Predictions of a model fitted to DFT

ML-r2SCAN gives Ba2AlPt (space group P21/m) a θ_Debye of 122 K.
ML-r2SCAN predicts that SnMg2Al (space group Pmmm, #47) has a θ_Debye of 303 K.
ML-r2SCAN gives NaScS2 (space group R-3m, #166) a θ_Debye of 454 K.
ML-r2SCAN gives ZrZn2B2C (space group I4/mmm, #139) a θ_Debye of 600 K.